ML-hybrid DFT (HSE06) gives the (332) facet of SiO2 (silica) (space group I-42d) (from the bulk band edges) an ionization energy of 10.98 eV.